# ML estimates for known or invented materials (not simulated directly)

Ce3Ge2Si (No. 63) / ML-DFT-r2SCAN / ρ_calc: 6.51 g/cc
Sn3Te2Se (No. 164) / ML-DFT-r2SCAN / ρ_calc: 6.24 g/cc